Surrogate-model predictions

Task: estimate the ML-estimated r2SCAN+rVV10 result for P63/mmc Hf(0001) on I41/a BaWO4(001) (remark: this method failed a lab check: work of separation).
Answer: work of separation (WoS) 2.2 J m⁻²